Machine-learning estimates, not calculations

Formula & Symmetry & Case & Functional & Migration barrier [eV] \\
\hline
Se1 Zn1 & F-43m, No. 216 & vacancy-assisted diffusion of substitutional Hf on Zn sites, zinc-blende, -2 charge state & surrogate HSE06 hybrid DFT & 1.66 \\
TiO2 & I41/amd & Co migration by the interstitial mechanism, anatase, charge +1 & surrogate r2SCAN meta-GGA & 0.88 \\
YF3 & Pnma & S migration by the interstitial mechanism, orthorhombic, charge +2 & estimated r2SCAN meta-GGA & 1.25 \\
F1 O1 Y1 & R-3m, No. 166 & $\mathrm{N_{i}}$ diffusion, rhombohedral, -1 charge state & surrogate r2SCAN meta-GGA & 1.49 \\
B1 N1 & P6$_3$/mmc, No. 194 & $\mathrm{Lu_{i}}$ diffusion, hexagonal, +3 charge state & surrogate r2SCAN meta-GGA & 0.79 \\
C1 Si1 & P6$_3$mc, No. 186 & vacancy-assisted diffusion of substitutional Mg on C sites, 4H, -2 charge state & surrogate r2SCAN meta-GGA & 4.38 \\
O1 Zn1 & P6$_3$mc, No. 186 & vacancy-assisted diffusion of substitutional Lu on Zn sites, wurtzite, -1 charge state & ML-estimated r2SCAN meta-GGA & 1.37 \\
La2 O3 & P-3m1, No. 164 & $\mathrm{C_{i}}$ diffusion, hexagonal, +2 charge state & ML-estimated r2SCAN meta-GGA & 1.41 \\
BAs & F-43m & Ta migration by the vacancy mechanism, zinc-blende, on B's site, paired with a vacancy of B, charge +2 & surrogate r2SCAN meta-GGA & 3.85 \\
O4 Si1 Zr1 & I4$_1$/amd, No. 141 & $\mathrm{C_{i}}$ diffusion, zircon-type, +4 charge state & ML-HSE06 hybrid DFT & 1.87 \\
GaN & P63mc & Ag migration by the interstitial mechanism, wurtzite, charge +2 & ML-estimated r2SCAN meta-GGA & 0.81 \\
NiSi2 & Fm-3m & Ag migration by the vacancy mechanism, fluorite-type, on Ni's site, paired with a vacancy of Ni & ML-r2SCAN meta-GGA & 3.12 \\
Hf1 O2 & P2$_1$/c, No. 14 & $\mathrm{As_{i}}$ diffusion, monoclinic, +1 charge state & surrogate HSE06 hybrid DFT & 2.81 \\
Pt & Fm-3m, No. 225 & vacancy-assisted diffusion of substitutional vanadium on Pt sites, fcc & ML-predicted r2SCAN meta-GGA & 1.17 \\
N1 Ti1 & Fm-3m, No. 225 & vacancy-assisted diffusion of substitutional Cr on N sites, rock-salt & ML-estimated r2SCAN meta-GGA & 3.67 \\
Li1 O3 Ta1 & R3c, No. 161 & $\mathrm{W_{i}}$ diffusion, rhombohedral, +2 charge state & surrogate r2SCAN meta-GGA & 2.3 \\